Subject: B₀.₂₁Ta₀.₇₉ ML-estimated electrical resistivity
Hi, the value is 36.4 μΩ cm.